At the ML-DFT-r2SCAN level, melt-quenched amorphous Na0.92Hf0.08O0.55N0.05 (remark: a learned potential made the glass) shows an ε(0) of 9.7.

According to ML-r²SCAN+rVV10 with HSE06 band edges, a Bi_S center in germanium disulphide (#14) (optimal growth conditions for forming the defect) (remark: further charges may be stable) has a formation energy (E_F = E_g/2) of 1.58 eV.

At the ML-r²SCAN+rVV10 level, the CuZn(110)/ZnTiO3(10−14) interface (remark: this method failed a lab check) shows an interface separation energy of 0.94 J m⁻².

At the ML model of the study of a defect (r²SCAN+rVV10, against HSE06's band edges) level, a Si_i center in Ag2HgSnTeS3 (#8) (remark: further charges may be stable) shows an E_f(defect) at E_F = (E_V + E_C)/2 for the most favorable chemical potentials of 2.21 eV.

At the ML-DFT-HSE06 level, melt-quenched amorphous La2O3/TiO2-doped SiO2 (7 mol% La2O3 and 3.2 mol% TiO2) (remark: a learned potential made the glass) shows a predicted E_g (with band tails) of 5.47 eV.

At the ML-DFT-r2SCAN level, amorphous ZrO2 covered by crystalline IrNi (remark: a learned potential made the glass; this method failed a lab check) shows a metal gate effective work function of 4.80 eV.

At the ML-DFT-r2SCAN level, Ba7Y8Mg2Al14Ag2 (#5) shows a Drude plasma frequency of 1.58 eV.

According to ML-r²SCAN+rVV10 with HSE06 band edges, the monoclinic V2O5(001)/rhombohedral CaUO4(01-12) heterointerface has a valence-band edge of the film above that of the substrate of -1.97 eV.